ML-r2SCAN+U gives AmO4Sb [Cmmm] a Debye temperature of 397 K.
ML-DFT-r2SCAN predicts that Al4Ge2PdY2 [I4/mmm] has a Debye temperature of 414 K.